Calculated results with some random noise added

monoclinic indium gallium zinc oxide (P2/m, No. 10), F-Li pair (F(i)–Li(Zn)), an ordered alloy by approximate hybrid DFT (HSE06) (remark: Li_Zn–F_i(0) can rearrange into a lower defect; Li_Zn–F_i can rearrange into a lower defect; F_i can rearrange into a lower defect) → E_b (Li(Zn)^× + F(i)^× -> (Li(Zn)–F(i))^×, positive means attraction) 0.63 eV
elemental silicon, Se-As pair (Se(Si)–As(Si)) by approximate hybrid DFT (HSE06) (remark: at or just beyond a band edge in HSE06) → charge-state transition level (2+/+) referenced to the VBM -0.41 eV
rutile germanium(IV) oxide, Sb(i) migration, +3 charge state by approximate hybrid DFT (HSE06) → 3D migration energy barrier E_m 2.56 eV
zinc-blende SiGe (F-43m), As on Si's site next to a vacancy of Ge, an ordered alloy by approximate hybrid DFT (HSE06) (remark: As_Si–v_Ge(-1) can rearrange into a lower defect; v_Ge(-2) can rearrange into a lower defect) → E_b (As(Si)^• + v(Ge)′′ -> (As(Si)–v(Ge))′, positive means attraction) 1.82 eV
hexagonal lanthanum sesquioxide, Ge(i) migration, +4 charge state by approximate hybrid DFT (HSE06) (remark: The lowest form's or the saddle's largest moves, in the smaller cell and then in HSE06, add up to over 0.8 Å, so HSE06's value is less sure) → migration barrier within the (0 0 1) plane 1.21 eV
gallium monoarsenide, H-Ga pair (H(i)–Ga(As)) by approximate hybrid DFT (HSE06) → E_b (Ga(As)′ + H(i)^• -> (Ga(As)–H(i))^×, positive means attraction) 1.24 eV
gallium monophosphide, Te-Cd pair (Te(P)–Cd(Ga)) by approximate hybrid DFT (HSE06) → E_b (Fermi level at the valence band maximum, positive means attraction) 0.7 eV
rutile tin(IV) oxide, vacancy-N pair (v(O)–N(O)) by approximate hybrid DFT (HSE06) → E_b (N(O)^× + v(O)^•• -> (N(O)–v(O))^••, positive means attraction) 0.85 eV
c-diindium trioxide, vacancy-Ga pair (v(O)–Ga(In)) by approximate hybrid DFT (HSE06) → E_b (Ga(In)^× + v(O)^•• -> (Ga(In)–v(O))^••, positive means attraction) 0.36 eV
bulk 2H-moly disulfide, Fe(i) migration, neutral, unpaired electrons: 2 by approximate DFT (r2SCAN) (remark: By the program's test, r2SCAN's top is a crossing of two electronic states, and not a smooth saddle; In r2SCAN, at the highest saddle, 1.0 electrons are in levels that lie above the host's conduction edge or under 0.15 eV below it, so they may be the host's, and the defect may not hold this charge there) → migration barrier within the (0 0 1) plane 0.43 eV
orthorhombic disilicon dinitride oxide, H(i) migration, -1 charge state by approximate DFT (r2SCAN) → migration barrier E_m in the [0 1 0] direction 0.37 eV
monoclinic hafnium(IV) oxide, Si-Ca pair (Si(Hf)–Ca(Hf)) by approximate hybrid DFT (HSE06) (remark: some electrons of Ca_Hf–Si_Hf(-3) may be the host's own) → charge-state transition level (2-/3-) referenced to the VBM 5.23 eV
aluminium nitride, Si-Mg pair (Si(Al)–Mg(Al)) by approximate hybrid DFT (HSE06) → E_b (Mg(Al)′ + Si(Al)^• -> (Mg(Al)–Si(Al))^×, positive means attraction) 0.77 eV
β-Ga2O3 (C2/m), S on O's site next to Zr on Ga's site by approximate hybrid DFT (HSE06) (remark: S_O–Zr_Ga(+5) may not be converged; the host may rearrange around S_O–Zr_Ga(+5)) → charge-state transition level (5+/3+) referenced to the VBM 0.93 eV
2H-tungsten(IV) sulfide (P6_3/mmc, No. 194), vacancy-C pair (v(S)–C(S)) by approximate hybrid DFT (HSE06) → E_b (neutral pair from neutral constituents, positive means attraction) 1.14 eV
monoclinic ZrO2 (P21/c), Ge on Zr's site next to Ge on Zr's site by approximate hybrid DFT (HSE06) → charge-state transition level (0/2-) referenced to the VBM 3.2 eV
monoclinic ordered Hf0.5Zr0.5O2 (Pc, No. 7), vacancy-vacancy pair (v(O)–v(O)), an ordered alloy by approximate hybrid DFT (HSE06) → E_b (v(O)′ + v(O)′ -> (v(O)–v(O))′′, positive means attraction) 0.3 eV
corundum aluminum(III) oxide, Zn(i) migration, +2 charge state by approximate DFT (r2SCAN) → 3D migration energy barrier E_m 2.42 eV
titanium(III) nitride, vacancy-assisted diffusion of substitutional Au on Ti sites by approximate DFT (r2SCAN) → 3D migration energy barrier E_m 4.16 eV
wurtzite GaN (P63mc), Mn on Ga's site next to Sn on Ga's site by approximate hybrid DFT (HSE06) → charge-state transition level (+/0) referenced to the VBM 0.98 eV
α-quartz SiO2 (P3221), C on O's site next to interstitial Cu by approximate hybrid DFT (HSE06) (remark: the host may rearrange around C_O–Cu_i(-3); C_O–Cu_i(-3) may not be converged; the host may rearrange around Cu_i(-1)) → E_b (C(O)′′ + Cu(i)′ -> (C(O)–Cu(i))′′′, positive means attraction) 0.37 eV
zircon-type ZrSiO4, N-Al pair (N(O)–Al(Si)) by approximate hybrid DFT (HSE06) (remark: the host may rearrange around Al_Si–N_O(+2)) → E_b (Al(Si)′ + N(O)^••• -> (Al(Si)–N(O))^••, positive means attraction) 3.53 eV
ZnSe (F-43m), In migration by the interstitial mechanism, zinc-blende, charge +1 by approximate DFT (r2SCAN) → 3D migration energy barrier E_m 0.36 eV
cubic carbon (Fd-3m, No. 227), Be-As pair (Be(C)–As(C)) by approximate hybrid DFT (HSE06) → E_b (As(C)^• + Be(C)^× -> (As(C)–Be(C))^•, positive means attraction) 2.95 eV